A machine-learned model estimated all of the following values to approximate the stated functional; they are not calculations or measurements. Some random noise has been added.

ML-predicted HSE06 interstitial binding energy (relative to the existing neutral cluster and a distant neutral interstitial, positive if bound) for a single Bi4V defect in α-germanium after capturing an interstitial S atom: 0.6 eV.
The binding energy (positive if they attract) (between neutral defects) obtained with ML-predicted HSE06 for the Pd$_{\mathrm{i}}$–Al$_{\mathrm{i}}$ center in B1 MgO is 3.2 eV.
With exchange and correlation described by ML-predicted HSE06, the binding energy (> 0 is attractive) for neutral pair from neutral constituents for a pair made of fluorine at an interstitial site and sodium at an interstitial site (F_{i}–Na_{i}) in diamond cubic Si is 0.79 eV.
The film-substrate work of separation (including relaxation, with the impurity remaining on the surface where it is more stable) obtained with ML-predicted r2SCAN+rVV10 for Al(001)/rutile-type TiO2(110) with F at 1/3 monolayer coverage between film and substrate (remark: this method failed a lab check: a work of adhesion's change between two substrates) is about 1.5 J/m².
For substitutional Ge at the junction of VCoSi and Si(111) (remark: an idealized interface), the segregation energy (best interface site versus semiconductor bulk, negative values favour pile-up) expected from ML-predicted r2SCAN is -0.1 eV.
For the interface segregation energy (referenced to the dopant inside the semiconductor, negative if the best interface site attracts it) for C on a host lattice site at the interface between VGe2 and Ge(110) (remark: an idealized interface), the ML-predicted r2SCAN value is -0.6 eV.
What does ML-predicted HSE06 give for the complex binding energy for neutral pair from neutral constituents (positive = bound) of a P dopant on an O site neighboring a Sb dopant on a Zr site in ZrSiO4 (I4_1/amd)? 4.55 eV.
System: a nearest-neighbor Sr_Ge–Be_Ge pair in Ge; functional: ML-predicted HSE06; pairing energy for neutral defects (positive = bound): about 1.7 eV.
ML-predicted r2SCAN puts the dopant segregation energy (best interface site relative to the semiconductor interior, negative if the interface is preferred) for an interstitial W atom at the junction of a-Y2Zr2O7 and Si3Ge(001) (remark: an idealized interface; a learned potential made the glass) at about 0.3 eV.
Modelling F at an interstitial site added to a monovacancy with three Sb substituted in its first shell in diamond cubic Si (Fd-3m) (remark: all defects neutral) with ML-predicted HSE06, one finds that the binding energy of the added interstitial is about 2.4 eV.
